Estimated by a model fitted to DFT

Task: estimate the ML-HSE06 result for gallium incorporated on the oxygen sublattice next to interstitial zirconium in monoclinic ZrO₂.
Answer: association energy ((Ga_O-Zrᵢ)⁵⁺ from Ga_O¹⁺ + Zrᵢ⁴⁺, energy cost of separating the pair) 0.21 eV

Q: What does ML-HSE06 give for Li on Zn's site next to interstitial Cu in wurtzite ZnO in P63mc?
A: The association energy (neutral pair from neutral constituents, energy cost of separating the pair) is 3.46 eV.

Task: estimate the ML-predicted HSE06 result for a vacancy of Ga next to interstitial Mn in wurtzite GaN in P63mc.
Answer: association energy (neutral pair from neutral constituents, energy cost of separating the pair) 6.07 eV

Q: What does estimated HSE06 give for nitrogen incorporated on the oxygen sublattice next to cobalt at an interstitial site in polar orthorhombic HfO₂ in #29?
A: The association energy ((N_O-Coᵢ)⁷⁺ from N_O⁴⁺ + Coᵢ³⁺, energy cost of separating the pair) is -1.46 eV.

Task: estimate the estimated HSE06 result for boron incorporated on the aluminum sublattice next to rhenium incorporated on the aluminum sublattice in AlN.
Answer: association energy ((B_Al-Re_Al)²⁻ from B_Al⁰ + Re_Al¹⁻ + e⁻, energy cost of separating the pair) 0.46 eV

Task: estimate the estimated HSE06 result for Mg on Si's site next to Se on Si's site in diamond cubic Si in Fd-3m.
Answer: association energy (neutral pair from neutral constituents, energy cost of separating the pair) 3.08 eV

Task: estimate the estimated HSE06 result for boron incorporated on the aluminum sublattice next to tin incorporated on the aluminum sublattice in sapphire (Al₂O₃).
Answer: association energy ((B_Al-Sn_Al)²⁺ from B_Al¹⁺ + Sn_Al¹⁺, energy cost of separating the pair) -0.03 eV

Q: What does ML-HSE06 give for germanium incorporated on the silicon sublattice next to tantalum incorporated on the silicon sublattice in 4H-SiC?
A: The association energy ((Ge_Si-Ta_Si)¹⁻ from Ge_Si⁰ + Ta_Si¹⁻, energy cost of separating the pair) is -0.05 eV.